Compound; Space group; Method; Specific heat capacity at constant volume c_V (T = 298 K) [kJ/(kg K)]
trigonal ordered K1.5Li1.5GaF6; P3, #143; ML-r2SCAN; 0.844
hexagonal Ti2CP; P63/mmc, #194; ML-r2SCAN; 0.560
orthorhombic Tl2PbSb; Pbcm, #57; ML-r2SCAN; 0.135
orthorhombic KLi2Ba3Ag2Po2Te6; Cmm2, #35; ML-r²SCAN+rVV10; 0.207
monoclinic Cu2Ru3O8; C2/m, #12; ML-r2SCAN; 0.440
orthorhombic BaRaGd2O5; P21212, #18; ML-r²SCAN+U; 0.264
rhombohedral CaCr2As2O7; R32, #155; ML-r2SCAN; 0.559
triclinic C8H20Cu3Tb2O14P4; P-1, #2; ML-r²SCAN+rVV10; 0.633